Estimates, from a fitted model

Columns: ML-estimated forbidden gap [eV]; ML-estimated tensile modulus [GPa]; ML-estimated Debye temperature [kelvin]
PrIr₄In₂Si₄: 0.36 203 313
LaI₀.₇₅Br₂.₂₅: 4.55 34.1 165
Ba₂MgTe₃: 2.63 44.5 175
CsYRe3O8: 0.83 183 391
GaBiSeO₆: 3.63 156 406
Sn₀.₄Mn₀.₆Te: 0.65 48.0 176
Nb₃Zn₆Se₅Cl₁₇: 2.21 26.8 179
Ag₂SiS₃: 2.77 43.1 221
Sr₃Y₂(AsS₄)₄: 2.36 45.0 256
GaCuF₄: 3.92 69 346
Rb₂BaSnS₄: 3.30 29.1 183
La₃I₂N₄ (Immm, No. 71): 2.10 74 234
MgSe₅Hg₄: 0.57 39.3 155
La₈Y₂S₁₅: 2.29 84 293
MgP₂O₆ (C2/m, No. 12): 8.44 123 607
BaZnSeO: 3.33 78 252